README: all listed values are machine-learned estimates of what the stated method would give and should not be cited as calculations or measurements. Some random noise has been added.

The ML-estimated HSE06 value of the pair binding energy (energy released on pairing) for neutral defects for Niᵢ-Be_Si in zircon (O₄SiZr) is 6.65 eV.
The value we adopt for the ML-estimated r2SCAN work of separation (relaxed, with the impurity staying on whichever surface gives the lower energy) of the In (101)/TaN-terminated Ta2N (-12-11) boundary decorated with 0.45 ML of C (remark: not checked against measurements) is 0.6 J m⁻².
ML-estimated r2SCAN | the Na interstitial at the RhBi/Si (100) interface (remark: an idealized interface) | interface segregation energy (referenced to the dopant inside the semiconductor, negative if the best interface site attracts it) | about -2.27 eV
Property: film-substrate work of separation (including relaxation, with the impurity remaining on the surface where it is more stable); system: the Bi (0001)/MoSi2 (101) stack with N impurities at 9.7e14 cm⁻² between the layers (remark: this method has passed no lab check, and failed one on pairs that react); ML-estimated r2SCAN+rVV10 value: 0.66 J m⁻².
Checked the ML-estimated HSE06 association energy (isolated defects minus complex) for neutral defects for In on Ge's site next to Li on Si's site in zinc-blende SiGe (F-43m, an ordered alloy) and got 1.7 eV.
System: Zr on Mo's site next to interstitial Co in 2H-MoS2 (P63/mmc); functional: ML-estimated HSE06; binding energy (positive = bound) for neutral pair from neutral constituents: 1.00 eV.
If ML-estimated HSE06 is used for the Pt-La pair (PtCa–LaCa) in CaF2 (Fm-3m), the resulting pair binding energy (energy released on pairing) for neutral pair from neutral constituents is 1.5 eV.
If you need the minimum segregation energy (interface minus semiconductor interior, at the most favourable site) for an interstitial Cl atom at the interface that Si (100) forms with HfGe (remark: an idealized interface), ML-estimated r2SCAN gives -2.9 eV.
What does ML-estimated HSE06 give for the pair binding energy (energy released on pairing) for neutral defects of Au on a lattice site adjacent to Ca on a lattice site (AuC–CaC) in cubic diamond (C)? 3.09 eV.
If ML-estimated r2SCAN+rVV10 is used for the Mo (110)/Ti-terminated PbTiO3 (100) stack with 7.7e14 N atoms per square centimetre between the layers (remark: this method failed a lab check: a work of adhesion's change between two substrates), the resulting relaxed separation work (lower of the values for leaving the impurity on the film or on the substrate) is 1.4 J m⁻².
When an interstitial F atom at the plane of contact between a-Al2Ti2O7 and Si (100) (remark: an idealized interface; a learned potential made the glass) is treated with ML-estimated r2SCAN, the segregation energy per atom (most stable interface position minus a position inside the semiconductor) is -1.95 eV.
With ML-estimated HSE06, the incremental binding energy (separate cluster and interstitial minus the combined complex, all neutral) for the defect in Ge made by adding one Ag atom in an interstitial position to a single Se2V defect is 3.0 eV.
Result for an interface holding a sheet density of 1.1e15 S atoms per cm² between Ta (110) and Nb2O5 (111) (remark: not checked against measurements), ML-estimated r2SCAN level, relaxed separation work (lower of the values for leaving the impurity on the film or on the substrate): 0.0 J m⁻².
In ML-estimated HSE06, the trapping energy (energy released when the neutral cluster binds one more neutral interstitial) associated with one Pd atom in an interstitial position trapped by a cluster of three As substituted next to a vacancy in diamond cubic Si (Fd-3m) is 2.8 eV.
